Machine-learning estimates, not calculations

ML-estimated HSE06 gives the H–C complex (H_i–C_Hf) in monoclinic HfO2 (P2_1/c) a complex binding energy (C_Hf (q = 0) + H_i (q = +1) -> (C_Hf-H_i) (q = +1), > 0 is attractive) of 1.38 eV. ML-HSE06 gives Mg on Be's site next to Na on Be's site in wurtzite BeO (P63mc) a complex binding energy (Mg_Be (q = 0) + Na_Be (q = -1) -> (Mg_Be-Na_Be) (q = -1), > 0 is attractive) of 0.01 eV. ML-predicted r2SCAN gives Sn_i diffusion in GaInAs2 (P-4m2) (ordered zinc-blende, neutral) a migration barrier of 0.61 eV. ML-estimated HSE06 gives the Re–In complex (Re_Zn–In_Zn) in ZnO a complex binding energy (Fermi energy at mid-gap, > 0 is attractive) of -0.84 eV. ML-predicted HSE06 gives the Zr–Ta complex (Zr_Al–Ta_Al) in AlN a complex binding energy (Fermi energy at the conduction band edge, > 0 is attractive) of 1.34 eV. ML-predicted HSE06 gives interstitial Be next to interstitial C in beta-Si3N4 (P63/m) a complex binding energy (neutral defects, > 0 is attractive) of 4.06 eV. ML-HSE06 predicts that the O–Co complex (O_C–Co_Si) in 4H-SiC has a complex binding energy (neutral defects, > 0 is attractive) of 4.5 eV. ML-estimated HSE06 gives the Co–Hf complex (Co_i–Hf_Zr) in ZrSiO4 (I4_1/amd) a complex binding energy (Hf_Zr (q = 0) + Co_i (q = -1) -> (Hf_Zr-Co_i) (q = -1), > 0 is attractive) of 0.38 eV. ML-predicted r2SCAN predicts that Pd_i diffusion in ZnSe (+1 charge state) has a migration barrier of 0.2 eV. ML-predicted HSE06 gives the Zn–La complex (Zn_Ga–La_Ga) in β-Ga2O3 (remark: shallow levels aren't counted) a transition level ε(0/−) measured down from the CBM of 2.99 eV. ML-predicted HSE06 predicts that the Cu–Ca complex (Cu_i–Ca_Ga) in GaN has a complex binding energy (Fermi energy at mid-gap, > 0 is attractive) of 0.89 eV. surrogate HSE06 predicts that Ga on C's site next to O on C's site in C (Fd-3m) (remark: shallow levels aren't counted) has a transition level ε(0/−) measured down from the CBM of 2.25 eV. ML-estimated HSE06 gives the Ge–Cl complex (Ge_Ti–Cl_O) in rutile TiO2 (P4_2/mnm) a complex binding energy (neutral defects, > 0 is attractive) of 0.11 eV. estimated HSE06 gives Ca on Al's site next to Fe on Al's site in α-Al2O3 (R-3c) (remark: shallow levels aren't counted) a transition level ε(+/0) measured down from the CBM of 7.14 eV. ML-predicted HSE06 gives Cr_i diffusion in BAs (F-43m) (zinc-blende, neutral) a migration barrier of 2.23 eV. estimated HSE06 predicts that the Si–Cd complex (Si_Hf–Cd_Hf) in ZrHfO4 (Pc) (alloy in an ordered configuration) (remark: shallow levels aren't counted) has a transition level ε(+/0) measured from the VBM of 0.83 eV. ML-HSE06 predicts that Ca on Sn's site next to Si on O's site in rutile SnO2 (P42/mnm) (remark: shallow levels aren't counted) has a transition level ε(2+/0) measured from the VBM of 2.4 eV. ML-HSE06 predicts that the Ta–Al complex (Ta_Mo–Al_Mo) in 2H-MoS2 (remark: shallow levels aren't counted) has a transition level ε(2−/3−) measured from the VBM of 0.94 eV. surrogate HSE06 gives Re on In's site next to Zr on In's site in zinc-blende InP (F-43m) a complex binding energy (Re_In (q = +2) + Zr_In (q = +1) -> (Re_In-Zr_In) (q = +3), > 0 is attractive) of -0.52 eV. ML-estimated HSE06 gives the Hf–As complex (Hf_In–As_O) in bixbyite In2O3 (Ia-3) (remark: shallow levels aren't counted) a transition level ε(4+/2+) measured from the VBM of 1.17 eV. ML-predicted HSE06 gives interstitial C next to interstitial vanadium (V, which isn't a vacancy) in α-quartz SiO2 (P3221) a complex binding energy (Fermi energy at the conduction band edge, > 0 is attractive) of 1.18 eV. ML-estimated r2SCAN predicts that Lu_i diffusion in Y2O3 (Ia-3) (bixbyite, +3 charge state) has a migration barrier of 1.92 eV. estimated HSE06 predicts that the Li–vacancy complex (Li_i–V_Ge) in zinc blende SiGe (alloy in an ordered configuration) has a complex binding energy (V_Ge (q = -1) + Li_i (q = +1) -> (V_Ge-Li_i) (q = 0), > 0 is attractive) of 1.04 eV. ML-HSE06 gives La on Ga's site next to Na on Ga's site in zinc-blende GaP (F-43m) a complex binding energy (La_Ga (q = 0) + Na_Ga (q = 0) -> (La_Ga-Na_Ga) (q = 0), > 0 is attractive) of 0.34 eV. surrogate HSE06 gives P on Ge's site next to interstitial Be in diamond-cubic Ge (Fd-3m) a complex binding energy (neutral defects, > 0 is attractive) of 0.46 eV. ML-estimated HSE06 predicts that the La–Cu complex (La_Hf–Cu_Hf) in hafnon (HfSiO4) (remark: shallow levels aren't counted) has a transition level ε(+/0) measured down from the CBM of 6.95 eV. ML-predicted r2SCAN gives Ta_i diffusion in WSe2 (P6_3/mmc) (bulk 2H, +3 charge state) a migration barrier of 1.68 eV. ML-HSE06 gives the Ti–Zr complex (Ti_i–Zr_Sr) in tetragonal TiSrO3 (I4/mcm) a complex binding energy (Zr_Sr (q = +2) + Ti_i (q = +4) -> (Zr_Sr-Ti_i) (q = +6), > 0 is attractive) of 0.25 eV. ML-HSE06 gives the O–Mg complex (O_i–Mg_Zr) in monoclinic ZrO2 (P2_1/c) a complex binding energy (Mg_Zr (q = 0) + O_i (q = 0) -> (Mg_Zr-O_i) (q = 0), > 0 is attractive) of 1.25 eV. ML-estimated HSE06 gives the Mn–In complex (Mn_Mg–In_Mg) in MgO a complex binding energy (In_Mg (q = +1) + Mn_Mg (q = 0) -> (In_Mg-Mn_Mg) (q = +1), > 0 is attractive) of 0.03 eV. surrogate HSE06 predicts that the H–C complex (H_i–C_Sn) in alpha-SnO has a complex binding energy (C_Sn (q = 0) + H_i (q = +1) -> (C_Sn-H_i) (q = +1), > 0 is attractive) of 1.37 eV. ML-predicted r2SCAN predicts that diffusion of S-site N via S vacancies in ZnS (F-43m) (zinc-blende, +3 charge state) has a migration barrier of 1.74 eV.